ML-r2SCAN+rVV10 gives a (111) slab of ErYO2(SeO4) in P2_1/m, no. 11 a position of filled surface states above the valence band edge of 0.26 eV.
ML-r²SCAN predicts that a (10-11) slab of Sr24Sb7(BO3)8P in P-3m1, no. 164 has a position of filled surface states above the valence band edge of 0.7 eV.
ML-r2SCAN+rVV10 gives a (001) slab of C8H8SrN4Se2Ge2 in P2_1/c, no. 14 a position of filled surface states above the valence band edge of 0.25 eV.
ML-r2SCAN+U gives the (011) surface of Po2MoO6 in P-1 a position of filled surface states above the valence band edge of 0.24 eV.
ML-r²SCAN gives the (0001) surface of NiTiN2 in P63/mmc a position of filled surface states above the valence band edge of 0.18 eV.
ML-r2SCAN+rVV10 predicts that the (100) surface of BiTl2GaS6 in P21/m has a position of filled surface states above the valence band edge of 0.19 eV.
ML-r²SCAN gives the (101) surface of Ho2Th2O7 in C2/m a position of filled surface states above the valence band edge of 0.24 eV.
ML-r2SCAN+rVV10 predicts that a (100) slab of Sr2SiSe4 in Pnma, no. 62 has a position of filled surface states above the valence band edge of 0.6 eV.
ML-r²SCAN predicts that a (01-11) slab of K3Er(PO4)2 in P-3m1, no. 164 has a position of filled surface states above the valence band edge of 0.40 eV.
ML-r2SCAN+rVV10 gives a (110) slab of Cs2ZnSnSe4 in C2/c, no. 15 a position of filled surface states above the valence band edge of 0.17 eV.
ML-r²SCAN gives a (101) slab of BaZnSbF in P4/nmm, no. 129 a position of filled surface states above the valence band edge of 0.16 eV.
ML-r2SCAN+U gives a (001) slab of Mn3Fe4Nb6O24 in P-1, no. 2 a position of filled surface states above the valence band edge of 0.27 eV.